Surrogate-model predictions

| Formula | Case | Theory | Remark | Location of ε(+2/+1) above the valence band edge [eV] |
|---|---|---|---|---|
| 4H-SiC | Ti at a site normally held by C with one F atom in an interstitial position as its nearest neighbour | ML-estimated HSE06 | shallow levels aren't counted | 0.51 |